Machine-learning estimates for real and hypothetical materials (not simulated directly)

Pt3Fe on amorphous ZrO2
functional: ML-r²SCAN
remark: a learned potential made the glass
ideal work of separation with unrelaxed surfaces: 1.67 J/m^2

AlInN2(110) [wurtzite (10-10)]/MgF2(100)
functional: ML-r²SCAN+rVV10
remark: this method failed a lab check
interfacial work of separation: 0.97 J/m^2

monoclinic titanium hafnium nitride (TiHf9N12) (space group P2/m)
functional: ML-r²SCAN
heat of formation: -1.85 eV/atom

rhombohedral intermetallic La5InCu2Sn9 (space group R3m)
functional: ML-r²SCAN
predicted bandgap energy: 0.00 eV

monoclinic neptunium gallium selenide (Np3Ga14Se40) (space group C2/m), temperature: 300
functional: ML-r²SCAN
isotope-pure κph at room temperature, averaged over directions (BTE, r2SCAN): 1.32 W/(m·K)

orthorhombic In2MnSbO8(100) slab (space group Cmmm)
functional: ML-RPBE
RPBE Ead(COOH): -0.65 eV

tetragonal Ga2NbScZr2Si2 (space group P4/mmm)
functional: ML-r²SCAN
bulk elastic modulus: 125 GPa

TiPt8 on 4H-SiC(000-1)
functional: ML-r²SCAN
interfacial energy: 0.08 J/m^2

orthorhombic intermetallic Mg2V7PdPb14 (space group Amm2)
functional: ML-r²SCAN
heat of formation: -0.01 eV/atom

a-Ta0.8Ga0.2B2.06Sn0.23/4H-SiC
functional: ML-r²SCAN with hybrid band edges
remark: a learned potential made the glass; this method failed a lab check
CBO (Ta0.8Ga0.2B2.06Sn0.23 minus 4H-SiC): 0.30 eV

CdZn3Te4 (space group P-43m), Nd on Cd's site
functional: ML-HSE06
remark: further charges may be stable; 4f levels left out
(+1/0) defect level above the top of the valence band: 1.95 eV

amorphous Ge0.63Al0.27Mg0.1O0.957N0.538
functional: an ML model of a learned potential
density ρ: 3.67 g/cm³

Ti3Sb on AlSb(110)
functional: ML-r²SCAN with HSE06 band edges
remark: this method failed a lab check
Schottky barrier Φn: 0.88 eV

orthorhombic intermetallic InGa2Mn (space group Pmmm)
functional: ML-r²SCAN
bulk elastic modulus: 62 GPa

tetragonal rubidium potassium magnesium hydride (RbKMg2H6) (space group P4/mmm), (111) face, from the bulk band edges
functional: ML-HSE06
IP: 4.64 eV

orthorhombic NaVO9S2 (space group P212121)
functional: ML-r²SCAN
mh: 10.4 m0

hexagonal Ir6SrSiSb3 (space group P-6m2)
functional: ML-LDA
predicted bandgap energy: 0.00 eV

TbAg2In (space group Fm-3m), (331) surface
functional: ML-RPBE
RPBE Ead(CO): -1.10 eV

tetragonal tantalum palladium carbide (TaPd9C2) (space group P4/mmm), (113) face
functional: ML-RPBE
E_ads(Cl) from RPBE: -1.48 eV

InAs–InP0.9375As0.0625 heterointerface, pseudomorphic on AlP0.3125Sb0.6875(001)
functional: ML-HSE06 + spin-orbit coupling
remark: this method failed a lab check
conduction band offset of InAs0.0625P0.9375 with respect to InAs: 0.45 eV

Ni(Ir) alloy at 500 K
functional: ML-r²SCAN
free energy of solute segregation to grain boundaries: -0.21 eV

monoclinic Al4SiO8 (space group C2/m)
functional: ML-HSE06
electronic dielectric constant: 2.86

Ca2N contact to monolayer WSi2N4
functional: ML-r²SCAN+rVV10 with HSE06 band edges
remark: this method failed a lab check
Schottky barrier Φn: 0.20 eV

amorphous Hf80Mg20 oxynitride with 25% N
functional: ML-r²SCAN with HSE06's shift
remark: a learned potential made the glass; this method failed a lab check
predicted optical band gap Eg from the Tauc plot: 3.86 eV

monoclinic CdAl4BeTeAs6 (space group C2)
functional: ML-r²SCAN+rVV10
mh: 0.59 m0

monoclinic manganese gallium oxide (Mn3Ga2O8) (space group C2/m)
functional: ML-r²SCAN+U
heat of formation: -2.01 eV/atom

cubic hafnium promethium aluminum carbide (Hf3PmAl2C) (space group Fd-3m)
functional: ML-r²SCAN
remark: 4f levels left out
predicted bandgap energy: 0.00 eV

In0.25Al0.4375Ga0.3125N–Ga0.125Al0.875N heterointerface, pseudomorphic on ZnO(0001)
functional: ML-HSE06 + spin-orbit coupling
remark: this method failed a lab check
conduction band offset of Al0.875Ga0.125N with respect to In0.25Al0.4375Ga0.3125N: 1.24 eV

Re(0001)/Al-ended Ta2AlC(0001) interface
functional: ML-r²SCAN+rVV10
remark: this method failed a lab check
interfacial work of separation: 4.56 J/m^2

amorphous W27Si50Te23
functional: ML-r²SCAN+rVV10
remark: a learned potential made the glass
density ρ: 7.26 g/cm³

amorphous (SiO2)0.851(P2O5)0.109(B2O3)0.04
functional: ML-r²SCAN+rVV10
remark: a learned potential made the glass
energy of formation ΔEf: -2.79 eV/atom

monoclinic chromium tungsten oxide (CrWO3) (space group P21/c)
functional: ML-r²SCAN+U
mh: 6.0 m0